Rough figures, taken from calculations and perturbed at random

Crystal, System, Theory, Remark, Pairing energy for F_O⁰ + Si_Hf⁻² ⇌ (F_O–Si_Hf)⁻² (energy cost of separating the pair) [eV]
ferroelectric orthorhombic HfO2, Si replacing Hf paired with F replacing O, approximate DFT-HSE06, some electrons of F_O–Si_Hf(-2) may be the host's own, 0.67